Surrogate-model predictions

4H-carborundum, Cl_i–Ba_C by surrogate DFT-HSE06 => binding energy of the complex (positive means attraction) for Ba_C^2+ + Cl_i^+ ⇌ (Ba_C-Cl_i)^3+ 0.34 eV
baddeleyite-type hafnium(IV) oxide, Li_i–Si_Hf by ML-estimated DFT-HSE06 => binding energy of the complex (positive means attraction) for neutral pair from neutral constituents 1.8 eV